Crystal  Space group  Theory  Estimated Eg [eV]
triclinic Be2BiI4Cl3  P1  ML-HSE06  3.25
monoclinic Sr2PtRhO6  C2/m  ML-HSE06  1.10
triclinic Ti4CuAg2Pt  P-1  ML-HSE06  0.00
hexagonal GeC  P-6m2  ML-HSE06  1.80
orthorhombic Ba19SrW7N14O27  P212121  ML-HSE06  3.19
orthorhombic Mn10Re6Bi2Br2O33  Amm2  ML-HSE06  2.15
C12H10Cl2N2O2  P-1  ML-HSE06  3.61
monoclinic C12H6N2S4  C2  ML-G0W0 with spin-orbit coupling  3.74